Approximate values from a learned model for known or invented materials (not calculations)

Formula	Theory	Remark	Work of separation [J/m²]
film of Cu2O(110) (Pn-3m) on TlF3(101) (Pnma)	ML-r²SCAN+rVV10	this method failed a lab check	1.62